Machine-learning estimates, not calculations

ML-estimated r2SCAN gives interstitial Ru diffusion in ZnS (F-43m) (zinc-blende, charge +1) a migration barrier of 0.71 eV.

ML-r2SCAN gives Mn migration by the vacancy mechanism in In2O3 (Ia-3) (bixbyite, on In's site, paired with a vacancy of In, charge +1) a migration energy of 2.69 eV.

ML-predicted r2SCAN predicts that Te atom at an interstitial site [0] in monoclinic HfO2 has a rate-limiting migration barrier of 1.95 eV.

estimated HSE06 gives the first-neighbour pair formed by Hf at a site normally held by Ga and Co at an interstitial site in wurtzite GaN (P63mc) a binding energy (positive if they attract) (Fermi level at mid-gap) of -0.36 eV.

estimated HSE06 gives one K atom in place of a host W atom paired with the K interstitial at nearest-neighbour distance in bulk 2H-WS2 (remark: shallow levels aren't counted) a depth of the 0/-1 level below the CBM of 1 eV.

estimated HSE predicts that a substitutional arsenic impurity adjacent to vanadium in an interstitial position in Si-I has a pairing energy for As(Si)⁺¹ + vanadium(i)⁰ -> (As(Si)-vanadium(i))⁺¹ (isolated defects minus complex) of 0.16 eV.

surrogate HSE06 predicts that Si on Sn's site next to interstitial N in romarchite (SnO) has a fixed-charge binding energy for Si_Sn(0) + N_i(-1) → Si_Sn–N_i(-1) of 0.52 eV.

estimated HSE06 predicts that the vanadium interstitial neighboring an oxygen self-interstitial in baddeleyite (O2Zr) (remark: shallow levels aren't counted) has a (2-/3-) triple acceptor level below the conduction band of 0.07 eV.

surrogate HSE06 predicts that the first-neighbour pair formed by the Fe-on-Al substitution and La occupying one Al site in alpha-Al2O3 (R-3c) has a complex binding energy for total charge +2 of 0.39 eV.

ML-estimated HSE06 gives a Sr atom occupying a Ga site beside Sb at a Ga site in β-Ga2O3 (C2/m) a binding energy associated with Sb_Ga(+2) + Sr_Ga(-1) → Sb_Ga–Sr_Ga(+1) of 0.83 eV.

estimated HSE06 predicts that the Li_Mg-Nb_Mg complex in MgO (Fm-3m) has a pair binding energy (Li_Mg(-1) + Nb_Mg(+3) → Li_Mg–Nb_Mg(+2)) of 1.37 eV.

ML-predicted HSE06 predicts that a nearest-neighbor pair of a La_Sr substitution and Cd in place of one Ti atom in antiferrodistortive SrTiO3 has an equilibrium binding energy at mid-gap of -0.01 eV.